Values estimated by a neural network (not simulated directly)

We ran ML-r2SCAN meta-GGA on GeTeSe4 (Cm) and found that its isotropic average of the lattice thermal conductivity tensor at 300 K without isotopic disorder (phonon Boltzmann equation, r2SCAN meta-GGA) is 1.66 W m-1 K-1. We ran ML-r²SCAN+rVV10 with HSE06 band edges on Im-3m Ra(100) on Pnma SrZnO2(001) (remark: this method failed a lab check) and found that its electron injection barrier is 0.25 eV.